Estimates for ideal, clean interfaces

At the ML-estimated r2SCAN+rVV10 level, trigonal Sc2C(0001) on an orthorhombic ScSi(010) substrate shows a work of separation of 1.9 J m-2.

According to ML-estimated r2SCAN+rVV10, P4/mmm MnPt(110) on P63/m Nb3Se4(10-10) has a work of separation of 1.69 J m-2.

At the ML-estimated r2SCAN+rVV10 level, Fm-3m NaCl(110) on Pnna SnWO4(010) shows a work of separation of 0.26 J m-2.

According to ML-estimated r2SCAN+rVV10, body-centered cubic Nb(110) on an orthorhombic ZnSiN2(010) substrate (remark: this method failed a lab check: work of separation) has a work of separation of 3.05 J m-2.

According to ML-estimated r2SCAN+rVV10, orthorhombic IrGe(001) on a tetragonal K2PtCl4(100) substrate (remark: this method failed a lab check: work of separation) has a work of separation of 0.35 J m-2.

At the ML-estimated r2SCAN+rVV10 level, cubic ZrC(100) on a fluorite-type PtIn2(111) substrate shows a work of separation of 1.37 J m-2.

According to ML-estimated r2SCAN+rVV10, cubic Sc3InN(110) on a cubic ZnTe(110) substrate (remark: this method failed a lab check: work of separation) has a work of separation of 1.81 J m-2.

At the ML-estimated r2SCAN+rVV10 level, tetragonal BaMoO4(101) on a ferroelectric orthorhombic HfO2(110) substrate shows a work of separation of 1.32 J m-2.

At the ML-estimated r2SCAN+rVV10 level, cubic LaPb3(100) on a hexagonal Ti(0001) substrate shows a work of separation of 2.6 J m-2.

At the ML-estimated r2SCAN+rVV10 level, cubic Mo3Ga(110) on an orthorhombic Ca2SiO4(100) substrate (remark: this method failed a lab check: work of separation) shows a work of separation of 1.85 J m-2.

According to ML-estimated r2SCAN+rVV10, cubic LaN(100) on a triclinic CaGe2O5(010) substrate has a work of separation of 0.68 J m-2.

At the ML-estimated r2SCAN+rVV10 level, trigonal SrSb2O6(11-20) on an orthorhombic Sr2Si(100) substrate shows a work of separation of 2.24 J m-2.

According to ML-estimated r2SCAN+rVV10, P6/mmm LaGa2(10-12) on P21/m Pt6Si5(001) has a work of separation of 2.65 J m-2.

At the ML-estimated r2SCAN+rVV10 level, orthorhombic NiSi(011) on a tetragonal Fe2B(101) substrate shows a work of separation of 4.19 J m-2.

At the ML-estimated r2SCAN+rVV10 level, Fd-3m HfMo2(110) on P63/mmc Ti2GaC(0001) shows a work of separation of 4.07 J m-2.

According to ML-estimated r2SCAN+rVV10, 3C-Ag(100) on a monoclinic CuAl(11-2) substrate has a work of separation of 2.09 J m-2.

According to ML-estimated r2SCAN+rVV10, Cmcm ScSi(010) on Immm V3B4(112) has a work of separation of 2.95 J m-2.

At the ML-estimated r2SCAN+rVV10 level, orthorhombic InBr(010) on a monoclinic TiS3(001) substrate shows a work of separation of 0.32 J m-2.

At the ML-estimated r2SCAN+rVV10 level, Fe(110) on top of zinc blende-type SiC(110) (remark: this method failed its lab check) shows a work of separation of 3.86 J m-2.

According to ML-estimated r2SCAN+rVV10, hexagonal Tb(10-10) on a cubic TiIr3(100) substrate has a work of separation of 4.72 J m-2.

According to ML-estimated r2SCAN+rVV10, hexagonal Cd(0001) on a rhombohedral Ni3S2(01-12) substrate has a work of separation of 1.73 J m-2.

According to ML-estimated r2SCAN+rVV10, Sb(0001) on top of MoB2(01−12) (remark: this method has passed no lab check, and failed one on pairs that react) has a work of separation of 1.38 J m-2.

According to ML-estimated r2SCAN+rVV10, orthorhombic ZrSi(001) on a pyrochlore Bi2Ir2O7(110) substrate has a work of separation of 3.79 J m-2.

At the ML-estimated r2SCAN+rVV10 level, tetragonal Ta2Ni(110) on a rhombohedral RbNdSe2(10-14) substrate (remark: this method failed a lab check: work of separation) shows a work of separation of 1.85 J m-2.

At the ML-estimated r2SCAN+rVV10 level, orthorhombic Ni2Si(001) on a trigonal BaMg2Sb2(10-11) substrate (remark: this method failed a lab check: work of separation) shows a work of separation of 1.52 J m-2.

According to ML-estimated r2SCAN+rVV10, Pm-3m TiRu(100) on P4/mmm TiAl(110) has a work of separation of 5.03 J m-2.

At the ML-estimated r2SCAN+rVV10 level, Al(111) on top of polar orthorhombic hafnia-type ZrO2(210) (remark: this method failed a lab check: a work of adhesion's change between two substrates) shows a work of separation of 1.29 J m-2.

According to ML-estimated r2SCAN+rVV10, monoclinic NiPS3(001) on a trigonal Mg3Nb6O11(0001) substrate has a work of separation of 1.1 J m-2.

At the ML-estimated r2SCAN+rVV10 level, P63/mmc SrCuAs(10-10) on Fm-3m CaS(100) shows a work of separation of 0.59 J m-2.

According to ML-estimated r2SCAN+rVV10, orthorhombic GeAsSe(001) on a trigonal CaSb2O6(10-12) substrate has a work of separation of 0.36 J m-2.

According to ML-estimated r2SCAN+rVV10, B2 TbZn(100) on a β-Mn-type Mo3Al2C(100) substrate has a work of separation of 3.95 J m-2.

According to ML-estimated r2SCAN+rVV10, P4mm BaTiO3(110) on Pnma Nd2S3(101) has a work of separation of 0.94 J m-2.